Estimated by a model fitted to DFT

According to ML-estimated r²SCAN+rVV10, P63mc GaN(0001)B on Pmc21 AlInN2(010) [wurtzite (10-10)] has an ideal work of separation (W$_{sep}$) of 2.94 J/m^2.